One useful number: Cs3Co2Tl2Cl9 has an ML-estimated high-frequency dielectric constant of 3.0.